ML-r²SCAN+rVV10 gives the BaWO4 (001)/V (110) interface (remark: this method failed a lab check) a work of separation of 1.84 J/m².